Within ML-r²SCAN, tetragonal Zn₃PtLa₄ (space group P4/mmm, no. 123) is found to have a mean interband ε2 from 800 to 2500 nm of 37.1.
Within ML-r²SCAN, rhombohedral RuInNbAs (space group R-3m, no. 166) is found to have a mean interband ε2 from 800 to 2500 nm of 28.3.
Within ML-r²SCAN, tetragonal ZnNi₅Y (space group P4/mmm, no. 123) is found to have a mean interband ε2 from 800 to 2500 nm of 43.9.
Within ML-r²SCAN, orthorhombic Ga₂PtY (space group Cmcm, no. 63) is found to have a mean interband ε2 from 800 to 2500 nm of 24.2.
Within ML-r²SCAN, tetragonal Au₁₅Sn₃In₆Cr₂Y₉ (space group P4₂/n, no. 86) is found to have a mean interband ε2 from 800 to 2500 nm of 41.0.
orthorhombic Al₅Pd₂Mg (space group Immm, no. 71) was studied in ML-r²SCAN, where its mean interband ε2 from 800 to 2500 nm equals 44.0.
Within ML-r2SCAN+rVV10, Ta2PtSe4S2 (space group C2/m) is found to have a mean interband ε2 from 800 to 2500 nm of 4.3.
trigonal Pt₁₆Ti₆Ge₇ (space group P-31m, no. 162) was studied in ML-r²SCAN, where its mean interband ε2 from 800 to 2500 nm equals 39.0.
Within ML-r²SCAN, orthorhombic BiRh₂Sr (space group Cmcm, no. 63) is found to have a mean interband ε2 from 800 to 2500 nm of 30.5.
tetragonal IrLa₃ (space group P4/mmm, no. 123) was studied in ML-r²SCAN, where its mean interband ε2 from 800 to 2500 nm equals 41.1.
monoclinic Zn₃Pd₂Mg (space group C2/c, no. 15) was studied in ML-r²SCAN, where its mean interband ε2 from 800 to 2500 nm equals 41.4.
Within ML-r²SCAN, orthorhombic Au₃CuLa₃ (space group Imm2, no. 44) is found to have a mean interband ε2 from 800 to 2500 nm of 44.1.
Within ML-r²SCAN, orthorhombic Pt₉Ru₇Fe₇Cr₇Ca₃ (space group Pmmm, no. 47) is found to have a mean interband ε2 from 800 to 2500 nm of 49.0.
Within ML-r²SCAN, rhombohedral Cu₂LaCa₂Sb₃ (space group R3m, no. 160) is found to have a mean interband ε2 from 800 to 2500 nm of 2.1.
Within ML-r²SCAN, tetragonal Au₇Te₂S₂ (space group I-4m2, no. 119) is found to have a mean interband ε2 from 800 to 2500 nm of 11.1.
Within ML-r²SCAN, tetragonal AuAl₂V₃ (space group P4/mmm, no. 123) is found to have a mean interband ε2 from 800 to 2500 nm of 26.4.
TiIn4 (space group P4/mmm) was studied in ML-r²SCAN, where its mean interband ε2 from 800 to 2500 nm equals 39.5.
Hf2Ti13Mn2N4 (space group Cmcm) was studied in ML-r²SCAN, where its mean interband ε2 from 800 to 2500 nm equals 38.4.
rhombohedral CaTi₂₄Ge₁₄Te₂₄Pd₅ (space group R-3m, no. 166) was studied in ML-r²SCAN, where its mean interband ε2 from 800 to 2500 nm equals 20.1.
Within ML-r²SCAN, trigonal Au₂LaO (space group P3m1, no. 156) is found to have a mean interband ε2 from 800 to 2500 nm of 12.3.
tetragonal W₄V₅Hf (space group P4/mmm, no. 123) was studied in ML-r²SCAN, where its mean interband ε2 from 800 to 2500 nm equals 43.3.
Be4N (space group Pm-3m) was studied in ML-r²SCAN, where its mean interband ε2 from 800 to 2500 nm equals 4.6.
trigonal CuCr₃Ba₂Si₂ (space group P3m1, no. 156) was studied in ML-r²SCAN, where its mean interband ε2 from 800 to 2500 nm equals 17.2.
Within ML-r2SCAN+rVV10, rhombohedral LaNb₁₄Ni₅B₄₂Pt₇ (space group R-3m, no. 166) is found to have a mean interband ε2 from 800 to 2500 nm of 44.6.
ScZr5Sn7 (space group Imm2) was studied in ML-r²SCAN, where its mean interband ε2 from 800 to 2500 nm equals 35.6.
Within ML-r²SCAN, tetragonal InMgZr₄ (space group P4/mcc, no. 124) is found to have a mean interband ε2 from 800 to 2500 nm of 36.3.
rhombohedral Al₂ZnPdSc₄ (space group R-3m, no. 166) was studied in ML-r²SCAN, where its mean interband ε2 from 800 to 2500 nm equals 24.8.
tetragonal SnAl₂Zn₂ (space group I4/mmm, no. 139) was studied in ML-r²SCAN, where its mean interband ε2 from 800 to 2500 nm equals 66.4.
Within ML-r²SCAN, tetragonal Ga₃Cu₂Co (space group P4/mmm, no. 123) is found to have a mean interband ε2 from 800 to 2500 nm of 30.3.
Within ML-r²SCAN, VFe18Ir2Pt2 (space group I4/mmm) is found to have a mean interband ε2 from 800 to 2500 nm of 48.4.
Within ML-r²SCAN, orthorhombic CuNiLa (space group Pmma, no. 51) is found to have a mean interband ε2 from 800 to 2500 nm of 36.9.
tetragonal Rh₅RuIrGa (space group P4₂/nnm, no. 134) was studied in ML-r²SCAN, where its mean interband ε2 from 800 to 2500 nm equals 94.7.